Cs/C site exchange in Cs₃C₁₄ (R3̄) (charge: 0) was studied in ML-DFT (r2SCAN), where its site-exchange energy for two neighboring atoms equals 6.27 eV.
amorphous SiO₂–Al₂O₃–MgO (84.9 mol% SiO₂, 7.5 mol% Al₂O₃, 7.5 mol% MgO) was studied in an ML model of a learned potential, where its density equals 2.28 g/cm³.
the rock salt-structured BaO(110)/Rh(001) interface was studied in ML-r²SCAN+rVV10 with HSE06 band edges, where its Φ_Bn equals 1.01 eV.
hexagonal Cr₂AlC(0001) on orthorhombic Y₃TaO₇(110) was studied in ML-r²SCAN+rVV10 with HSE06 band edges (remark: this method failed a lab check), where its Φ_Bn equals 0.98 eV.